Within ML-r2SCAN+rVV10, the (130) surface of Ag4SiO4 (P4_2/n) is found to have a VBM depth below vacuum of 5.8 eV.
Within ML-r2SCAN, the (100) surface of BaAg6Sn2 (P4/mmm) is found to have a surface energy per unit area of 0.8 J/m2.
Ti2Te3O11 (Amm2) was studied in ML-HSE06, where its predicted E_g equals 3.5 eV.
HgCuSeS (P2_1) was studied in ML-QSGW, where its predicted E_g equals 0.6 eV.
The (11-20) surface of Ti3Pd3PtYGe4 (R3m) was studied in ML-r2SCAN, where its E_ads(S) from r2SCAN equals -2.7 eV.
Within ML-r2SCAN+rVV10 with HSE06 band edges, the platinum(001)–fluorite-structured strontium fluoride (111) interface is found to have an E_c − E_F at the interface of 4.6 eV.
a-C81Ba13Si6 (2.049 g/cm3) was studied in ML-r2SCAN+rVV10 (remark: a learned potential made the glass), where its Young's modulus E equals 113 GPa.
Within ML-r2SCAN with HSE06 band edges, S on F's site in LiAsF6 (R-3) (in the growth that favours it most) (remark: further charges may be stable) is found to have a defect formation energy at mid-gap of 2.6 eV.
Within ML-r2SCAN with HSE06 band edges, the point defect C_i in CuAlO2 (R-3m) (in the growth regime where the defect forms most readily) (remark: further charges may be stable) is found to have a defect formation energy at mid-gap of 6.5 eV.
In0.125Ga0.875As0.6875P0.3125/In0.75Al0.25P on GaAs(001) was studied in ML-HSE06 + spin-orbit coupling (remark: this method failed a lab check), where its band offset CBM(In0.75Al0.25P) − CBM(In0.125Ga0.875As0.6875P0.3125) equals 0.2 eV.
Within ML-r2SCAN, the (001) surface of Y4ScN5 (I4/m) is found to have a VBM depth below vacuum of 3.4 eV.
Within ML-r2SCAN+rVV10, I41/a CaWO4(001) on F-43m GaAs(111)A, fit 3 (remark: this method failed a lab check) is found to have an ideal work of separation of 0.7 J/m2.
Within ML-r2SCAN+rVV10 with HSE06 band edges, the AuIn2(111)–monolayer tungsten disulfide interface (remark: this method failed a lab check) is found to have an E_c − E_F at the interface of 0.6 eV.
The point defect Zr_Y in Y5ScN6 (C2/m) was studied in ML-HSE06 (remark: further charges may be stable), where its acceptor level (0/1−) above E_v equals 1.5 eV.
PbGa4O8 (C2/m) was studied in ML-HSE06, where its predicted E_g equals 3.0 eV.
AgSb15C16 (Cm) was studied in ML-r2SCAN, where its incompressibility equals 58 GPa.
KNa3Sn4O6 (P3m1) was studied in ML-r2SCAN+rVV10, where its ΔE_f equals -1.6 eV per atom.
LaY3Te6 (P21/m) was studied in ML-r2SCAN+rVV10, where its ΔE_f equals -1.7 eV per atom.
Mg16SeS15 (I-43m) was studied in ML-r2SCANh, where its ε_s equals 6.3.
Within ML-r2SCAN+rVV10, amorphous B54Ti46 oxynitride with 50% N (remark: a learned potential made the glass) is found to have a ρ of 3.2 g/cc.
the interface of Zn0.125Mg0.875S0.3125Se0.6875 with AlGaAs (Al content 75%) (substrate: GaAs(001)) was studied in ML-HSE06 + spin-orbit coupling (remark: this method failed a lab check), where its band offset VBM(Zn0.125Mg0.875S0.3125Se0.6875) − VBM(Al0.75Ga0.25As) equals -1.5 eV.
Within ML-r2SCAN, an erbium monosilicide contact on Ga2AsP(110) is found to have an energy per unit interface area of -0.4 J/m2.
Within ML-r2SCAN+rVV10, the ThCu2P2(0001)/monoclinic hafnium oxide (11-1) interface (remark: this method failed a lab check) is found to have an ideal work of separation of 0.8 J/m2.
BaSc2As2 (I4/mmm) was studied in ML-r2SCAN, where its average linear thermal expansion coefficient at room temperature equals 12 ppm/°C.
BaIn2P2 (P6_3/mmc) was studied in ML-r2SCAN+rVV10, without spin-orbit coupling, averaged at 300 K, over all directions, where its average hole effective mass equals 0.19 m₀.
Within ML-r2SCAN, the (110) surface of Mg6Ge2Si (Immm) (from the bulk band edges) is found to have a VBM depth below vacuum of 3.3 eV.
Within ML-r2SCAN, the (30-31) surface of In4Cu8Pd3Rh (P-31c) is found to have a surface energy per unit area of 1.3 J/m2.
Within ML-r2SCAN, a Nb3Ir contact on germanium(110) is found to have an energy per unit interface area of 0.8 J/m2.
Within ML-r2SCAN+rVV10, monolayer PtS2 on Al(100) is found to have an unrelaxed work of adhesion of 0.8 J/m2.
Within ML-r2SCAN+rVV10 with HSE06 band edges, a barium zirconate (110)/cesium hexachlorostannate (100) heterostructure is found to have a band offset VBM(BaZrO3) − VBM(Cs2SnCl6) of 1.0 eV.
Within ML-HSE06, InGeTe3 (P-31m) is found to have a predicted E_g of 0.9 eV.
BaHgGe2Te4 (P4/nbm) was studied in ML-r2SCAN+rVV10, where its incompressibility equals 30 GPa.